(310) Sr7DyGe2P8 surface [P-1, No. 2] by ML-r2SCAN (remark: 4f levels left out) => ionization energy 3.35 eV
Na2VOF4 [C2/c], at 300 K by ML-r²SCAN+U => lattice thermal conductivity κ_pure of isotopically pure material 1.76 W/m·K
(100) SrBeTe2 surface [Pmn21, No. 31] by ML-r2SCAN => ionization energy 4.82 eV
carbon [P63/mmc, No. 194], cobalt dissolved at low concentration by ML-r²SCAN+rVV10 => ΔH_sol (elemental solute reference) 5.32 eV
Na6HfP6Ir2O24 [P-1, No. 2] by ML-r²SCANh (remark: without LO-TO splitting) => highest-frequency Γ mode without LO–TO splitting 1224 cm^-1
W(110)/Mo2B(101) stack by ML-r²SCAN+rVV10 (remark: this method failed a lab check) => reversible work per unit area to separate the interface into two free surfaces 5.47 J m⁻²
MgNiNb4O12 [Cmmm], (110) surface by ML-r2SCAN => surface energy 1.02 J m⁻²
WSi2 [I4/mmm], (110) surface by ML-BEEF-vdW, on RPBE's structures => adsorption energy ΔE_ads of CO calculated with the BEEF-vdW functional -1.94 eV